Mo7Zr93 glass (ρ = 2.257 g/cm³) | ML-r2SCAN+rVV10 (remark: a learned potential made the glass) | formation energy 0.2 eV/atom
BCoO2 (Fd-3m, no. 227), (100) surface | ML-DFT (r2SCAN) | ionization energy 4.4 eV
HfSi on AlGaN2(0001) | ML-DFT (r2SCAN) | interface energy 0.7 J/m²
Nb2AuZn (P21/m), (10-2) surface | ML-DFT (PBEsol) | surface energy 1.9 J/m2
trigonal Li2ZrF6(10-10)/tetragonal AlInP2(100) [zincblende (110)] stack | ML-r2SCAN+rVV10 (remark: this method failed a lab check) | work of separation 0.5 J/m²
RbTmCl4 (C2/c, no. 15), (110) surface | ML-r2SCAN+rVV10 (remark: 4f levels left out) | ionization energy 7.0 eV
Mg3Nb2O8 (C2/m), O vacancy | ML-DD-RSH-CAM (remark: further charges may be stable) | transition level above valence band (+1/0) 5.1 eV
In2HfF6 (C2/m, no. 12) | ML-r2SCAN+rVV10 | formation energy -3.1 eV/atom
La2Mg7V (P4/mmm) | ML-DFT (r2SCAN) | mean linear thermal expansion at 300 K 16 ppm/K
Co3Ag on amorphous Al2O3 with 4.5 O/nm² between them | ML-DFT (r2SCAN) (remark: a learned potential made the glass) | unrelaxed work of separation 1.9 J/m²
Fe45Ti21V13W21 glass | ML-DFT (r2SCAN) (remark: a learned potential made the glass) | density 9.6 g/cm³
Li3GeSe2 (Immm), (010) surface | ML-DFT (r2SCAN) | work function 3.9 eV